Machine-learning estimates, not calculations

According to estimated r2SCAN+rVV10, the Pt(001)–B-terminated AlB2(0001) interface (remark: this method has passed no lab check, and failed one on pairs that react) has a work of separation (WoS) of 3.8 J/m^2.
According to estimated r2SCAN+rVV10, cubic VIr3(111) with a hexagonal Hf(0001) overlayer has a work of interfacial separation of 5.6 J/m^2.
At the estimated r2SCAN+rVV10 level, rhombohedral KLaO2(10-14) with a trigonal Tm2O2S(01-11) overlayer shows a work of interfacial separation of 0.9 J/m^2.
According to estimated r2SCAN+rVV10, monoclinic ZrTe3(10-1) with a monoclinic Ir4Si5(001) overlayer has a work of interfacial separation of 1.3 J/m^2.
At the estimated r2SCAN+rVV10 level, orthorhombic AuSn4(010) with a tetragonal MnPt(101) overlayer shows a work of interfacial separation of 1.9 J/m^2.
According to estimated r2SCAN+rVV10, Fm-3m NdTe(100) on Pm-3m MgPd(110) has a work of interfacial separation of 1.3 J/m^2.
According to estimated r2SCAN+rVV10, cubic NaBr(100) with a cubic LiGa(110) overlayer (remark: this method failed a lab check: work of separation) has a work of interfacial separation of 0.4 J/m^2.
At the estimated r2SCAN+rVV10 level, Pnma IrGe(001) on I4/mmm Gd2BiO2(101) shows a work of interfacial separation of 1.6 J/m^2.